Estimates, from a fitted model

# ML-estimated thermal conductivity [W/(m K)]; ML-estimated linear coefficient of thermal expansion [ppm/°C]; ML-estimated characteristic Debye temperature [K]
Ag2H10Mn3O18Te3 = 1.60 15 350
Cd2Ge = 12.1 18 231
Cs2TeO4 = 1.21 28 172
Ba2Er3K3S8 = 2.30 15 271
KY0.19Lu0.81F4 = 2.35 20 307
Cd0.06Zn0.94Te (F-43m) = 6.1 8 220
Al2O6Zn3 = 12.4 6.1 546
O12Yb4Zr3 = 3.34 7.7 478
KSbTe2 = 0.80 25 163
Ir0.92Te0.08O2 = 67 5.0 419
Fe3H8Zr = 10.4 15 577
Al0.56In0.44As = 7.5 5.2 307
CrGaO6Sr3 = 2.12 12 460
Ga4NiSi3 = 32.7 13 380
H2Se2Sr (P-3m1) = 2.93 19 182
S2Sm2Te (P-3m1) = 2.30 11 231
Ag2Br3Na = 0.331 37 148
Be6CdSe13Sn3 = 2.39 9 263
Cd0.91Mn0.09Te = 1.99 5.6 154
TiCr5P3 = 5.7 12 566
Al2Cl6MnO = 1.16 20 214
AuO2 = 18.8 11 257
VSbRh = 5.5 11 290
magnesium germanium arsenide (MgGeAs2) = 8.4 5.2 296
Al6O22Ti2Zn9 = 3.58 6.8 570
CoSSn = 4.22 12 399
Te4AgCo0.68Ge1.32 = 0.58 14 158
OZn3 = 13.6 17 286
AgO4ScSr2 = 2.48 10 371
O8Sr3 (R-3) = 1.76 22 366
KLuTe2O8 = 3.05 11 332
AsCdTl = 1.12 19 149